{"compound": "LiAl3CuS5", "space_group": "P4_2mc", "method": "ML-DFT-r2SCAN", "CBM effective mass [m0]": 0.73}
{"compound": "Rb3Sc4Cr6In3S30", "space_group": "P-1", "method": "ML-DFT-r2SCAN", "CBM effective mass [m0]": 5.8}